Surrogate-model predictions (not calculations):

Formula & Symmetry & System & Method & Remark & Result \\
\hline
monoclinic NaH$_{14}$C$_7$N$_{11}$O$_7$ & Pm & neutral hydrogen monovacancy (V$_{H}$), H-rich regime & ML-DFT-r2SCAN & - & defect formation enthalpy ΔH$_f$ 2.0 eV \\
orthorhombic Y$_3$InS$_6$ & Cmc2$_1$ & (131) face & ML-DFT-r2SCAN & - & IP 5.9 eV \\
tetragonal Sc$_2$TiZnN & P4/mmm & - & ML-DFT-r2SCAN & - & shear modulus μ 96 GPa \\
monoclinic VSb$_2$Br & P2$_1$/c & - & ML-r2SCAN+rVV10 & - & bulk elastic modulus 27 GPa \\
S & P3121 & N on S's site & ML-DFT-HSE06 & further charges may be stable & acceptor level (0/-1) above E$_v$ 1.3 eV \\
Bi$_{29.7}$Sr$_{6.2}$B$_{5.4}$O$_{58.8}$ glass & - & - & ML-r2SCAN+rVV10 & a learned potential made the glass & formation energy per atom -1.7 eV atom⁻¹ \\
a-SiO$_2$/(Ge,Pr)O$_x$/a-HfO$_2$ (Ge:Pr = 75:25 in the interlayer) & - & - & ML-DFT-r2SCAN & a learned potential made the glass; this method failed a lab check; the HfO2 is largely crystalline & threshold voltage shift ΔV$_{th}$ -0.22 V \\
monoclinic PtAu$_2$CrO$_6$ & Pc & one chromium and one gold atom with their lattice sites swapped, charge: 0 & ML-r2SCAN+U & - & swap energy ΔE$_{swap}$ for two nearby atoms 1.0 eV \\
Ca7Zr(BO3)6 & R-3 & N on O's site & ML-r2SCAN with HSE06 band edges & further charges may be stable & acceptor level (0/-1) above E$_v$ 2.3 eV \\
K8Na3Ga3Sb4As4 & P63/mmc & Ga vacancy, in the growth that favours it most & ML-r2SCAN+rVV10 with HSE06 band edges & further charges may be stable & E$_{form}$ (E$_F$ at midgap) 1.3 eV \\
KRa4GaTe2Se4 & P-4m2 & - & ML-r2SCAN+rVV10 & without LO-TO splitting & highest-frequency Γ mode without LO–TO splitting 197 cm⁻¹ \\
hexagonal Zr$_2$Si & P-62m & - & ML-DFT-r2SCAN & - & shear modulus μ 77 GPa \\
cubic BaY$_2$O$_4$ & Fd-3m & - & ML-PBE0 & without LO-TO splitting & highest-frequency Γ mode without LO–TO splitting 562 cm⁻¹ \\
scheelite CaWO$_4$ & - & oxygen self-interstitial (O$_{i}$) & ML-DFT-HSE06 & further charges may be stable & donor level (+1/0) above E$_v$ 1.1 eV \\
monoclinic GdInGaSb$_2$Au$_9$ & Cm & - & ML-DFT-r2SCAN & - & formation enthalpy -0.3 eV atom⁻¹ \\
Ba9Nb14O42 & P4/mbm & - & ML-DFT-r2SCAN & - & bulk elastic modulus 177 GPa \\
orthorhombic ThIn$_4$Se$_3$S$_2$ & Cmcm & - & ML-DFT-r2SCAN & - & direction-averaged coefficient of linear thermal expansion (CLTE) at 300 K 17 ppm/°C \\
interface of GaAs with In$_{0.4375}$Ga$_{0.5625}$As$_{0.8125}$Sb$_{0.1875}$, (001) orientation, at the in-plane lattice constant of GaAs & - & - & ML-HSE06+SOC & this method failed a lab check & band offset VBM(GaAs) − VBM(In$_{0.4375}$Ga$_{0.5625}$As$_{0.8125}$Sb$_{0.1875}$) -0.5 eV \\
a-Al$_2$O$_3$–crystalline ReC interface & - & - & ML-DFT-r2SCAN & a learned potential made the glass; this method failed a lab check & effective metal work function 4.4 eV \\
monoclinic Ba$_3$Si$_{11}$As$_6$C$_2$N$_8$ & P2$_1$ & - & ML-DFT-r2SCAN & - & shear modulus μ 64 GPa \\
Y$_{29.5}$Ti$_{10.1}$Zr$_{2.5}$O$_{34.1}$N$_{23.7}$ glass & - & - & ML-r2SCAN+rVV10 & a learned potential made the glass & formation energy per atom -2.9 eV atom⁻¹ \\
PdSi on AlSb(001) & - & - & ML-r2SCAN with HSE06 band edges & this method failed a lab check & n-type SBH 1.0 eV \\
rhombohedral Ba$_2$Mn(BO$_3$)$_2$ & R-3m & - & ML-DFT-r2SCAN & - & shear modulus μ 37 GPa \\
monoclinic YSiO$_2$N & C2/c & hydrogen interstitial (H$_{i}$) & an ML model of the study of a defect (r2SCAN, against HSE06's band edges, with one trapped carrier's self-interaction removed) & further charges may be stable & E$_f$(defect) at E$_F$ = (E$_V$ + E$_C$)/2 for the most favorable chemical potentials 1.3 eV \\
Cmcm TiSi2(010) on Fm-3m CaO(100) & - & - & ML-r2SCAN+rVV10 with HSE06 band edges & this method failed a lab check & n-type SBH 1.3 eV \\
triclinic ZrTeSe$_2$ & P-1 & evaluated at temperature T = 300 K & ML-r2SCAN+rVV10 & - & lattice thermal conductivity κ$_{pure}$ of isotopically pure material 3 W m-1 K-1 \\
TiGeTe2Se2 & P2 & - & ML-r2SCAN+rVV10 & - & average LTC at 300 K excluding isotope scattering, from r2SCAN Boltzmann transport calculations 4 W m-1 K-1 \\
amorphous Ge38Se27Sb35 & - & - & ML-DFT-r2SCAN & a learned potential made the glass & total dielectric constant (electronic + ionic) 30 \\
interface of β-Ga$_2$O$_3$ with β-Al$_{1.25}$In$_{0.5}$Ga$_{0.25}$O$_3$, (001) orientation, at the in-plane lattice constant of β-LuGaO$_3$ & - & - & an ML model of a dielectric-dependent hybrid+SOC & this method failed a lab check & band offset CBM(β-Al$_{1.25}$In$_{0.5}$Ga$_{0.25}$O$_3$) − CBM(β-Ga$_2$O$_3$) 0.5 eV \\
amorphous Ge17Sb22As6Te42S13 & - & - & ML-r2SCAN+D3 & a learned potential made the glass & formation energy per atom 0.0 eV atom⁻¹ \\
trigonal BaInP & P3m1 & - & ML-r2SCAN+rVV10 & - & hole effective mass 0.4 mₑ \\
Hf$_{17.1}$Ti$_{11.6}$Al$_{5.5}$O$_{65.8}$ glass & - & - & ML-r2SCAN with HSE06's shift & a learned potential made the glass; this method failed a lab check & predicted optical band gap (Tauc) 4.3 eV \\